Estimates, from a fitted model

For each compound: ML-estimated band-gap energy [eV]; ML-estimated bulk modulus K [GPa]
Ga0.74Hg0.1Sb0.9Te0.26 = 0.61 47.0
LiCa0.99Ag0.01AlF6 = 10.47 71
Bi4Ca3O9 = 2.86 62
Ga2Ba3O6 (No. 9) = 4.35 81
YRhO3 = 1.83 195
PtBe2S4 = 1.59 79
BaDyCuTe0.75S2.25 = 1.94 54
Al0.94Ga0.06As0.533Sb0.467 = 1.62 66
Bi2S0.2Se2.8 (No. 166) = 0.40 41.9
GaCuSe1.98Ca0.02 = 1.69 66
EuLi2GeTe4 = 1.38 26.8
Al4As3P = 2.13 78
MnCaTeO = 2.21 52
K1.96Rb0.04Cd2S3O12 = 5.37 36.9
K2Cu2GeSe4 = 1.88 28.2
Cd0.68Ca0.32O = 3.10 128
Tl2Al4Te7 = 1.72 21.5
BiKSe2O8 = 3.53 42.8
CuYbAs2S6 = 1.40 36.1
Bi1.8Al0.2O3 = 3.16 70
V3N5 = 0.63 186
W0.25Mo0.75O2 = 0.90 234
Sr3GeSb2O8 = 3.41 60
SnNd2O4 = 2.98 88
Cs2SnI5.26Cl0.74 (Fm-3m) = 1.33 10.7
ScTl0.83Ag0.17Te2 = 0.61 37.2
Ca2SrP2 (No. 164) = 2.22 41.5
BaCs4Cl6 = 7.59 17.0
Ca2Bi2Se2O3 = 1.39 57
CsZn3.95Cd0.05As3 = 0.87 36.9
Na3Sr4Co3As5O13 = 2.21 64
Ba2GaFeSe5 = 1.12 38.9